Machine-learning estimates, not calculations

Cmcm YGe3(001) on P-3m1 NiTe2(0001) by surrogate r2SCAN+rVV10 -> interfacial work of separation 1 J m-2
Sc(0001) on NaTaO3(010) (orthorhombic perovskite structure) by surrogate r2SCAN+rVV10 (remark: this method failed a lab check: a work of adhesion's change between two substrates) -> interfacial work of separation 1.3 J m-2